Crystal  Symmetry  Method  Bulk modulus B$_0$ [GPa]
MgIrPt2  P6/mmm  ML-r2SCAN+rVV10  225
Ga5Zn  R32  ML-r2SCAN meta-GGA  61